Properties predicted by machine learning for possibly hypothetical materials:

formula & space group & method & spin polarisation of current [%] \\
\hline
Ba$_4$IrB & C2/m, #12 & ML-DFT-r2SCAN & -3 \\
NiCa$_6$Cu$_5$ & Immm, #71 & ML-DFT-r2SCAN & 15 \\
Co$_3$Cr$_3$N & Fd$\bar{3}$m, #227 & ML-DFT-r2SCAN & 15 \\
SrRu$_2$Ge$_2$ & I4/mmm, #139 & ML-DFT-r2SCAN & 8 \\
MgRuIrGa2 & P4/nmm & ML-DFT-r2SCAN & 19 \\
Pu$_2$H$_2$TeSb & P$\bar{3}$m1, #164 & ML-DFT-r2SCAN & 97 \\
MnNi$_{14}$Ge & P4/mmm, #123 & ML-DFT-r2SCAN & 59 \\
ScNiAs & P$\bar{6}$2m, #189 & ML-DFT-r2SCAN & 8 \\
MgTa$_6$Fe$_7$ & Immm, #71 & ML-DFT-r2SCAN & 35 \\
La$_3$CuGe$_3$ & C2/m, #12 & ML-DFT-r2SCAN & 14 \\
NbMoFe$_6$ & P4/mmm, #123 & ML-DFT-r2SCAN & -10 \\
AlV4Cr3Ni8Sn2 & Immm & ML-DFT-r2SCAN & 4 \\
PaMnNb$_6$Si$_5$ & P$\bar{6}$2m, #189 & ML-DFT-r2SCAN & -7 \\
Ni$_2$PtSb & I4/mmm, #139 & ML-DFT-r2SCAN & 31 \\
W2ScFe5Cu2 & P4/mbm & ML-DFT-r2SCAN & 18 \\
Hf$_3$CrAg$_{12}$ & P4/mmm, #123 & ML-DFT-r2SCAN & -13 \\
Cu$_2$CoGa & P4/mmm, #123 & ML-DFT-r2SCAN & 57 \\
Ti$_2$Ni$_3$Pt$_4$ & C2/m, #12 & ML-DFT-r2SCAN & 16 \\
Ti$_2$Mn$_3$Si & P6$_3$/mmc, #194 & ML-DFT-r2SCAN & 11 \\
La$_6$Sc$_6$IrN$_{14}$O & R$\bar{3}$, #148 & ML-DFT-r2SCAN & -79 \\
Hf$_2$Au$_3$Mn & R$\bar{3}$m, #166 & ML-DFT-r2SCAN & 7 \\
VFe7Ag7Pt21Rh8 & P-6 & ML-DFT-r2SCAN & 29 \\
NiPdF$_3$ & C2/m, #12 & ML-r2SCAN+U & -8 \\
Ba$_2$Al$_3$Fe$_2$Rh$_5$ & P2$_1$, #4 & ML-DFT-r2SCAN & 35 \\
CoAgAuAl & F-43m & ML-DFT-r2SCAN & 56 \\
CoPd$_6$Ge & P4/mmm, #123 & ML-DFT-r2SCAN & 27 \\
CoPa$_2$F$_{11}$ & Ibam, #72 & ML-DFT-r2SCAN & 64 \\
Li$_3$Hf$_3$MnAg$_{13}$ & Pmn2$_1$, #31 & ML-DFT-r2SCAN & -1 \\
Ni$_3$Fe$_2$Ge$_3$ & P6$_3$/mcm, #193 & ML-DFT-r2SCAN & 36 \\
Ti$_8$NiAgAsRh & Pmm2, #25 & ML-DFT-r2SCAN & 6 \\
FeCuIrPd & P2$_1$/m, #11 & ML-DFT-r2SCAN & 34 \\
Mn$_3$FeCu$_4$Sb$_4$ & R$\bar{3}$m, #166 & ML-DFT-r2SCAN & 67 \\